Q: What does ML-HSE06 give for monoclinic SiSeS(100) surface (#14) (from the bulk band edges)?
A: The ionization energy is 6.78 eV.